Estimates for ideal, clean interfaces

crystal	functional	remark	work of separation [J/m²]
Ir(001) on MgF2(101) (rutile structure)	surrogate r2SCAN+rVV10	this method failed a lab check: a work of adhesion's change between two substrates	0.74
P63/mmc V2AlC(0001) on Pm-3m HoHg(111)	surrogate r2SCAN+rVV10	-	3.16
I41/amd SrCu2O2(100) on Fm-3m SrO(100)	surrogate r2SCAN+rVV10	-	1.41
P63/mcm Ti5Si3(0001) on R-3m PdCoO2(0001)	surrogate r2SCAN+rVV10	-	5.68
cubic Co2FeAl(111)/tetragonal NbAs(001)	surrogate r2SCAN+rVV10	-	4.99
Fddd TiSi2(010) on P63/mmc Sr(10-10)	surrogate r2SCAN+rVV10	-	1.88
cubic Ba3SnO(100)/orthorhombic Nb3B4(101)	surrogate r2SCAN+rVV10	-	2.21
Fm-3m Cu(100) on Cmcm TlI(111)	surrogate r2SCAN+rVV10	this method failed a lab check: work of separation	0.86